Approximate values: calculated results with some random noise added.

[approximate r2SCAN meta-GGA] The energy at the top of the highest solute-atom jump for vacancy-mediated W diffusion on the Ti sublattice in C54 titanium disilicide (remark: In r2SCAN the search met a form with two or more host atoms on other elements' sites, 1.3 eV under the path's top) is about 5.1 eV.
The approximate HSE06 hybrid DFT data give the energy at the top of the highest solute-atom jump for C migration by the vacancy mechanism in Si (Fd-3m, diamond-cubic, on Si's site, paired with a vacancy of Si, charge -1, unpaired electrons: 1) as about 2.28 eV.
The energy at the top of the highest solute-atom jump for vacancy-mediated S diffusion on the O sublattice in θ-aluminium oxide (charge state 0) (remark: At the highest saddle the closed shell isn't the lowest electronic state), according to approximate r2SCAN meta-GGA, is 4.34 eV.
Checked the approximate r2SCAN meta-GGA energy at the top of the highest solute-atom jump for vacancy-mediated Re diffusion on the Co sublattice in hcp cobalt metal and got 0.77 eV.
Going by approximate r2SCAN meta-GGA, the energy at the top of the highest solute-atom jump for vacancy-mediated Se diffusion on the Te sublattice in zincblende zinc telluride (charge state +2) should be about 1.48 eV.
Evaluating the energy at the top of the highest solute-atom jump for Ge migration by the vacancy mechanism in Ru (P63/mmc, hcp, on Ru's site, paired with a vacancy of Ru) with approximate r2SCAN meta-GGA gives about 0.67 eV.
